crystal	symmetry	theory	bulk modulus [GPa]
Ca4Y6Sn5O7	P-62m	ML-r2SCAN+rVV10	79